Rough figures, taken from calculations and perturbed at random

{"compound": "HfO2", "space_group": "P21/c", "system": "Ti migration by the interstitial mechanism, monoclinic, charge +2", "method": "approximate DFT-HSE06", "remark": "If the spin changes on the way, to 2 unpaired electrons, the barrier in r2SCAN could be as low as 2.66 eV; If the spin changes on the way, to 2 unpaired electrons, the barrier in HSE06 could be as low as 2.61 eV", "migration barrier along [1 0 1] [eV]": 2.6}